Machine-learning estimates, not calculations

ScPd3(110)/Ca3SiO(100) interface | estimated r²SCAN+rVV10 (remark: this method failed a lab check: work of separation) | work of interfacial separation: 2.29 J/m^2
Pd3Sn(100)/V2GaC(0001) interface | estimated r²SCAN+rVV10 | work of interfacial separation: 4.73 J/m^2
TiW(100) [bcc (100)]/zirconium monotelluride (11-20) interface | estimated r²SCAN+rVV10 | work of interfacial separation: 2.37 J/m^2
indium(110)/manganese(II) fluoride (110) interface | estimated r²SCAN+rVV10 (remark: this method failed a lab check: work of separation) | work of interfacial separation: 0.62 J/m^2
R-3m BaNiF6(11-20) on Fm-3m Na2Se(111) | estimated r²SCAN+rVV10 | work of interfacial separation: 0.87 J/m^2
tantalum disulfide (0001)/cadmium bromide (0001) interface | estimated r²SCAN+rVV10 (remark: this method failed a lab check: work of separation) | work of interfacial separation: 0.21 J/m^2
potassium iodide (110)/cubic hafnium oxide (110) interface | estimated r²SCAN+rVV10 | work of interfacial separation: 0.52 J/m^2
I4/mmm ZrH2(101) on P63/mmc BN(0001) | estimated r²SCAN+rVV10 (remark: this method failed a lab check: work of separation) | work of interfacial separation: 0.38 J/m^2
δ-NbN(100)/nickel antimonide (10-10) interface | estimated r²SCAN+rVV10 | work of interfacial separation: 1.27 J/m^2
Fd-3m C(111) on P-3m1 HfS2(0001) | estimated r²SCAN+rVV10 | work of interfacial separation: 0.68 J/m^2
V2GaC(0001)/Ca3SnO(110) interface | estimated r²SCAN+rVV10 (remark: this method failed a lab check: work of separation) | work of interfacial separation: 1.58 J/m^2
diiron boride (101)/Rb2Se3(110) interface | estimated r²SCAN+rVV10 (remark: this method failed a lab check: work of separation) | work of interfacial separation: 1.03 J/m^2
nickel subsulfide (10-11)/silicon(111) interface | estimated r²SCAN+rVV10 (remark: this method failed a lab check: work of separation) | work of interfacial separation: 1.86 J/m^2
LaMg(110)/ThCu2P2(10-11) interface | estimated r²SCAN+rVV10 (remark: this method failed a lab check: work of separation) | work of interfacial separation: 1.59 J/m^2
SrPd5(10-10)/TiTc(110) interface | estimated r²SCAN+rVV10 | work of interfacial separation: 4.28 J/m^2
gallium antimonide (100)/lead fluoride (110) interface | estimated r²SCAN+rVV10 | work of interfacial separation: 0.63 J/m^2